Machine-learning estimates, not calculations

We ran estimated DFT-HSE06 on a fluorine–zirconium defect pair (FO–ZrAl) in θ-aluminium oxide and found that its binding energy (positive if they attract) (F_O(+1) + Zr_Al(0) → F_O–Zr_Al(+1)) is 0.27 eV.

We ran ML-estimated DFT-HSE06 on C on O's site next to F on O's site in HfSiO4 (I41/amd) and found that its binding energy (positive if they attract) (C_O(+6) + F_O(+1) → C_O–F_O(+7)) is -2.26 eV.

When Cu on Ce's site next to Re on Ce's site in ceria (CeO2) (Fm-3m) is calculated with ML-predicted DFT-HSE06, the binding energy (positive if they attract) (Cu_Ce(-3) + Re_Ce(+2) → Cu_Ce–Re_Ce(-1)) is 1.3 eV.

We ran ML-DFT-HSE06 on a nickel–oxygen defect pair (NiGa–OP) in GaP (gallium monophosphide) and found that its binding energy (positive if they attract) (between neutral defects) is 2.02 eV.

When a fluorine–tin defect pair (FO–SnZr) in monoclinic zirconium oxide is calculated with ML-estimated DFT-HSE06, the binding energy (positive if they attract) (F_O(+1) + Sn_Zr(0) → F_O–Sn_Zr(+1)) is 0.08 eV.

We ran ML-predicted DFT-HSE06 on a sodium substitutional on gallium next to vanadium at an interstitial site in monoclinic gallia and found that its binding energy (positive if they attract) (Na_Ga(-1) + vanadium_i(+3) → Na_Ga–vanadium_i(+2)) is 2.34 eV.

We ran ML-predicted DFT-HSE06 on Co on C's site next to Ni on C's site in 4H-SiC (P63mc) and found that its binding energy (positive if they attract) (Co_C(+1) + Ni_C(+1) → Co_C–Ni_C(+2)) is 0.87 eV.

When a molybdenum–hydrogen defect pair (Mo(In)–Hᵢ) in cubic indium sesquioxide is calculated with estimated DFT-HSE06, the binding energy (positive if they attract) (between neutral defects) is -0.28 eV.

When a copper–selenium defect pair (CuHf–SeO) in HfO₂ (hafnium dioxide) (Pca2₁, no. 29) is calculated with ML-DFT-HSE06, the binding energy (positive if they attract) (Cu_Hf(-2) + Se_O(0) → Cu_Hf–Se_O(-2)) is 1.49 eV.

When a gallium–lanthanum defect pair (GaZr–LaHf) in ordered Hf₀.₅Zr₀.₅O₂ (Pc, no. 7) (ordered mixed crystal) is calculated with ML-predicted DFT-HSE06, the binding energy (positive if they attract) (Ga_Zr(-3) + La_Hf(-1) → Ga_Zr–La_Hf(-4)) is -0.14 eV.

We ran ML-predicted DFT-HSE06 on an arsenic–fluorine defect pair (AsMo–FS) in 2H-molybdenum(IV) sulfide (P6₃/mmc, no. 194) and found that its binding energy (positive if they attract) (between neutral defects) is 1.39 eV.

When a manganese–zirconium defect pair (MnGa–ZrGa) in GaN (gallium mononitride) is calculated with ML-predicted DFT-HSE06, the binding energy (positive if they attract) (Fermi level at mid-gap) is 0.61 eV.

We ran surrogate DFT-HSE06 on an indium–manganese defect pair (In(Ga)–Mnᵢ) in GaAs (gallium monoarsenide) and found that its binding energy (positive if they attract) (In_Ga(0) + Mn_i(+1) → In_Ga–Mn_i(+1)) is 0.11 eV.

We ran ML-predicted DFT-HSE06 on a zinc–vacancy defect pair (ZnTi–VO) in rutile titanium(IV) oxide (P4₂/mnm, no. 136) and found that its binding energy (positive if they attract) (Fermi level at mid-gap) is 0.53 eV.

When S on Si's site next to interstitial Ni in diamond cubic Si (Fd-3m) is calculated with ML-estimated DFT-HSE06, the binding energy (positive if they attract) (S_Si(0) + Ni_i(0) → S_Si–Ni_i(0)) is 0.43 eV.

When a bismuth–carbon defect pair (Bi(Ge)–Cᵢ) in Ge (germanium) is calculated with ML-predicted DFT-HSE06, the binding energy (positive if they attract) (Bi_Ge(+1) + C_i(-1) → Bi_Ge–C_i(0)) is 0.61 eV.

When a scandium–titanium defect pair (ScZn–TiZn) in ZnO (zinc monoxide) is calculated with surrogate DFT-HSE06, the binding energy (positive if they attract) (Sc_Zn(+1) + Ti_Zn(+2) → Sc_Zn–Ti_Zn(+3)) is -0.84 eV.

We ran estimated DFT-HSE06 on Hf on Mg's site next to Sb on Mg's site in MgO (Fm-3m) and found that its binding energy (positive if they attract) (Hf_Mg(+1) + Sb_Mg(0) → Hf_Mg–Sb_Mg(+1)) is 1.2 eV.

We ran ML-estimated DFT-HSE06 on an aluminum–nitrogen defect pair (AlSi–NO) in α-quartz silicon(IV) oxide (P3₂21, no. 154) and found that its binding energy (positive if they attract) (Al_Si(+1) + N_O(+1) → Al_Si–N_O(+2)) is 2.66 eV.

When Sr on Si's site next to a vacancy of Si in β-Si3N4 (P63/m) is calculated with ML-estimated DFT-HSE06, the binding energy (positive if they attract) (Sr_Si(0) + v_Si(-1) → Sr_Si–v_Si(-1)) is 3.46 eV.

When a bismuth-vacancy complex (BiC–VC) in diamond (carbon) is calculated with estimated DFT-HSE06, the binding energy (positive if they attract) (Bi_C(-1) + v_C(-1) → Bi_C–v_C(-2)) is 10.11 eV.

When a silicon–cobalt defect pair (Si(Al)–Coᵢ) in AlN (aluminium nitride) is calculated with ML-estimated DFT-HSE06, the binding energy (positive if they attract) (Si_Al(+1) + Co_i(+1) → Si_Al–Co_i(+2)) is -0.6 eV.

We ran surrogate DFT-HSE06 on a strontium–titanium defect pair (SrAl–TiAl) in rhombohedral lanthanum aluminum oxide and found that its binding energy (positive if they attract) (Sr_Al(0) + Ti_Al(+1) → Sr_Al–Ti_Al(+1)) is 0.21 eV.

When a germanium–tin defect pair (GeGa–SnGa) in InGaZnO₄ (indium gallium zinc oxide) (P2/m, no. 10) (ordered mixed crystal) is calculated with ML-DFT-HSE06, the binding energy (positive if they attract) (Fermi level at the conduction band's bottom) is -0.38 eV.